Estimated by a model fitted to DFT

{"compound": "Rh2P (110) [Fm-3m] on YIr2 (110) [Fd-3m]", "method": "ML-predicted r2SCAN+rVV10", "work of separation W_sep [J/m^2]": 3.78}
{"compound": "P-4m2 HgCdTe2(100) [zincblende (110)] on Pm-3m RbGeI3(110)", "method": "ML-predicted r2SCAN+rVV10", "work of separation W_sep [J/m^2]": 0.25}
{"compound": "Pnma Ir2Si(001) on P-6m2 ZrTe(10-10)", "method": "ML-predicted r2SCAN+rVV10", "work of separation W_sep [J/m^2]": 1.52}
{"compound": "Na (100) [Im-3m] on Cu3Sn (021) [Pmmn]", "method": "ML-predicted r2SCAN+rVV10", "work of separation W_sep [J/m^2]": 1.26}